Surrogate-model predictions

Crystal  System  Theory  Binding energy when E_F lies at mid-gap [eV]
4H-SiC  Cl on C's site next to interstitial Co  surrogate HSE06  -0.07